Estimated by a model fitted to DFT

{"compound": "ZnSe", "space_group": "F-43m", "system": "-2 state of Ge_Zn with a neighbouring V_Zn, zinc-blende", "method": "estimated r2SCAN", "migration energy [eV]": 1.6}
{"compound": "garnet Y3Al5O12", "system": "Fe on interstitial sites in charge state +2", "method": "ML-estimated r2SCAN", "activation energy for migration [eV]": 0.77}
{"compound": "GaP", "space_group": "F-43m", "system": "migration of interstitial Au, zinc-blende, charge +1", "method": "ML-predicted r2SCAN", "diffusion barrier [eV]": 0.55}
{"compound": "TiSi2", "system": "vacancy-assisted H on Ti sites (with V_Ti), C54", "method": "ML-predicted r2SCAN", "migration energy [eV]": 2.28}
{"compound": "YF3", "system": "+2 state of Ta(i), orthorhombic", "method": "ML-estimated r2SCAN", "migration barrier [eV]": 1.68}
{"compound": "ZrO2", "space_group": "P42/nmc", "system": "vacancy-mediated selenium diffusion, tetragonal, on O's site, paired with a vacancy of O, charge 0", "method": "ML-predicted HSE06", "kinetic barrier to long-range diffusion [eV]": 3.01}
{"compound": "bixbyite In2O3", "system": "P_O + V_O complex in the +1 charge state", "method": "ML-predicted r2SCAN", "migration enthalpy [eV]": 2.26}
{"compound": "Si2N2O", "space_group": "Cmc21", "system": "S interstitial carrying total charge +1, orthorhombic", "method": "surrogate r2SCAN", "migration enthalpy [eV]": 0.75}
{"compound": "WSe2", "space_group": "P63/mmc", "system": "mobile interstitial Cr, q = +3, bulk 2H", "method": "estimated HSE06", "migration barrier [eV]": 1.32}
{"compound": "anatase TiO2", "system": "Au interstitial with charge +2", "method": "ML-HSE06", "migration barrier [eV]": 1.43}
{"compound": "YOF", "system": "Be_i in the +2 charge state, rhombohedral", "method": "ML-r2SCAN", "diffusion barrier [eV]": 0.94}
{"compound": "ZnS", "space_group": "F-43m", "system": "interstitial arsenic diffusion, zinc-blende, charge +3", "method": "ML-estimated r2SCAN", "hopping barrier for long-range diffusion [eV]": 1.21}
{"compound": "Si", "system": "N_Si bound to a nearest-neighbour Si vacancy with charge +2, diamond-cubic", "method": "ML-r2SCAN", "hopping barrier for long-range diffusion [eV]": 2.79}
{"compound": "LaAlO3", "space_group": "R-3c", "system": "migration of interstitial palladium, rhombohedral, charge 0", "method": "ML-predicted r2SCAN", "migration energy [eV]": 1.23}
{"compound": "zinc-blende BAs", "system": "Be_int^0", "method": "estimated HSE06", "hopping barrier for long-range diffusion [eV]": 1.08}
{"compound": "SiC", "system": "vacancy-assisted H on C sites (with V_C) [+1], 4H", "method": "ML-estimated r2SCAN", "long-range migration barrier [eV]": 2.99}